| Formula | Space group | Case | Functional | Remark | Result |
|---|---|---|---|---|---|
| ScInAl2O6 | Pna21 | - | ML-r2SCAN meta-GGA | - | me* 0.44 mₑ |
| Sr4YbO(BO3)3 | Cm | - | ML-HSE06 hybrid DFT | - | clamped-ion dielectric permittivity ε(∞) 2.79 |
| 1L-α-In2Se3 (octahedral In down) contacted by Pd(111) | - | - | ML-r2SCAN+rVV10 | - | Wad (unrelaxed) 1.64 J/m2 |
| C12H20N2O | P21 | - | ML-r2SCAN+rVV10 | - | valence-band hole effective mass 10.2 mₑ |
| SmHfZr4GeNbO16 | P1 | - | ML-r2SCAN meta-GGA | - | bulk modulus B0 178 GPa |
| Mo(110) on Pt2Si(112) (ThH2 structure) | - | - | ML-r2SCAN+rVV10 | this method failed a lab check | interfacial work of separation 4.24 J/m2 |
| Ni3B–AlGaN2(000-1) interface | - | - | ML-r2SCAN with HSE06 band edges | this method failed a lab check | electron barrier height 1.81 eV |
| 1L-ZrS3 contacted by PdTe2 | - | - | ML-r2SCAN+rVV10 | - | Wad (unrelaxed) 0.29 J/m2 |
| β-(AlxIn1−x)2O3 (x = 0.75)/β-Al0.25In0.25Ga1.5O3 (substrate: β-Al0.5Ga1.5O3(001)) | - | - | an ML model of a dielectric-dependent hybrid + spin-orbit coupling | this method failed a lab check | conduction band discontinuity ΔEc (positive if higher in β-Al0.25In0.25Ga1.5O3) -0.78 eV |
| nickel containing dissolved tantalum at 400 kelvin | - | - | ML-r2SCAN meta-GGA | - | Gibbs energy of GB segregation -0.52 eV |
| Sr2Co3P2Pd10 | C2/m | (010) surface | ML-DFT (PBEsol) | - | WF 4.03 eV |
| H6C5SN4F3 | C2/c | neutral point defect V_N, in the nitrogen-rich limit | ML-r2SCAN+rVV10 | - | E_form 1.59 eV |
| a-(B2O3)0.629(SiO2)0.276(Nb2O5)0.095 | - | - | ML-r2SCAN meta-GGA | a learned potential made the glass | εs 4.63 |
| Ti2Pd3–GaN(10-10) interface | - | - | ML-r2SCAN meta-GGA | - | interface energy 0.36 J/m2 |
| KGaO2 | C2/c | - | ML-r2SCAN meta-GGA | - | electronic dielectric permittivity εel (r2SCAN meta-GGA) 2.85 |
| (110) Sc2BiO surface | P4/nmm | - | ML-r2SCAN+rVV10 | - | WF 3.15 eV |
| (10-1) Be2Si2Sb3P surface | C2 | from the bulk band edges | ML-HSE06 hybrid DFT | - | ionization potential 5.08 eV |
| Hf2Ni | I4/mcm | - | ML-PBEsol + spin-orbit coupling | - | intrinsic resistivity at 300 K 110 μΩ-cm |
| amorphous SiO2/HfO2 with a mixed-oxide dipole layer (50% C, 50% Dy) | - | - | ML-r2SCAN meta-GGA | a learned potential made the glass; this method failed a lab check; the HfO2 is largely crystalline | threshold voltage shift -0.403 V |
| Hf2Sc3Zn10Ni5Pd3Pt2 | R3m | - | ML-r2SCAN meta-GGA | - | ωp 3.45 eV |
| Ba2Tl2As2SO | P4/nmm | - | ML-r2SCAN meta-GGA | - | ωp 1.41 eV |
| P-3m1 Nd2O2S(0001) with a P6_3/mmc Ti2GaN(0001) overlayer | - | - | ML-r2SCAN+rVV10 with HSE06 band edges | this method failed a lab check; 4f levels left out | electron barrier height 0.50 eV |
| InxGa1−xAs (x = 0.75)/Al0.1875Ga0.8125As0.625P0.375 (substrate: AlAs0.8125P0.1875(001)) | - | - | ML-HSE06 + spin-orbit coupling | this method failed a lab check | valence band discontinuity ΔEv (positive if higher in In0.75Ga0.25As) 0.51 eV |
| Tl2CeU3O12 | R-3m | - | ML-HSE06 hybrid DFT | - | clamped-ion dielectric permittivity ε(∞) 4.25 |